| Crystal | Symmetry | Theory | mh* [m0] |
|---|---|---|---|
| CsLiHg2Br6 | R-3 | ML-r2SCAN+rVV10 | 3.13 |